Estimates for ideal, clean interfaces

Task: estimate the estimated r²SCAN+rVV10 result for A15 W(111) deposited on wurtzite CuI(10-10) (remark: this method failed a lab check: work of separation).
Answer: work of separation 2.2 J/m²

Task: estimate the estimated r²SCAN+rVV10 result for hexagonal Nb3Se4(10-10) deposited on tetragonal MoSi2(101).
Answer: work of separation 1.63 J/m²

Q: What does estimated r²SCAN+rVV10 give for trigonal Co2AlSi2(0001) deposited on tetragonal NbP(101)?
A: The work of separation is 2.74 J/m².

Task: estimate the estimated r²SCAN+rVV10 result for hexagonal LaGa2(10-11) deposited on hexagonal NiSb(10-11).
Answer: work of separation 2.24 J/m²

Task: estimate the estimated r²SCAN+rVV10 result for Fm-3m Ag(110) on I4/mmm In(101).
Answer: work of separation 1.69 J/m²

Q: What does estimated r²SCAN+rVV10 give for MgCu2-type HfMo2(100) deposited on orthorhombic BaCO3(101) (remark: this method failed a lab check: work of separation)?
A: The work of separation is 1.29 J/m².

Task: estimate the estimated r²SCAN+rVV10 result for Na(110) on an orthorhombic perovskite-structured CaTiO3(100) substrate (remark: this method failed a lab check: a work of adhesion's change between two substrates).
Answer: work of separation 0.76 J/m²

Q: What does estimated r²SCAN+rVV10 give for H-phase Ti2AlN(0001) deposited on orthorhombic LiB3O5(100) (remark: this method failed a lab check: work of separation)?
A: The work of separation is 1.62 J/m².

Q: What does estimated r²SCAN+rVV10 give for Al3Sc(111) on an orthorhombic perovskite-structured LaInO3(100) substrate (remark: this method failed a lab check: a work of adhesion's change between two substrates)?
A: The work of separation is 2.03 J/m².

Task: estimate the estimated r²SCAN+rVV10 result for cubic LaTe(100) deposited on hexagonal Ti(10-11).
Answer: work of separation 1.81 J/m²

Task: estimate the estimated r²SCAN+rVV10 result for CoAl(110) on an Al-ended γ-LiAlO2-structured LiAlO2(101) substrate (remark: this method failed a lab check: a work of adhesion's change between two substrates).
Answer: work of separation 1.59 J/m²

Q: What does estimated r²SCAN+rVV10 give for Pb(001) on an Al2O3(01−12) (corundum type) substrate (remark: this method failed a lab check: a work of adhesion's change between two substrates)?
A: The work of separation is 0.45 J/m².

Q: What does estimated r²SCAN+rVV10 give for Pd(001) on Sr-ended SrMoO3(001) (cubic perovskite structure) (remark: this method has passed no lab check, and failed one on pairs that react)?
A: The work of separation is 1.72 J/m².

Q: What does estimated r²SCAN+rVV10 give for tetragonal Ta5Si3(110) deposited on cubic RuGe(110) (remark: this method failed a lab check: work of separation)?
A: The work of separation is 4.27 J/m².

Task: estimate the estimated r²SCAN+rVV10 result for Cu3Au(111) on a rhombohedral MoB2-structured MoB2(10−14) substrate (remark: this method has passed no lab check, and failed one on pairs that react).
Answer: work of separation 2.89 J/m²

Q: What does estimated r²SCAN+rVV10 give for ζ-Fe2N-type V2C(010) deposited on rhombohedral Bi2Te3(0001) (remark: this method failed a lab check: work of separation)?
A: The work of separation is 1.64 J/m².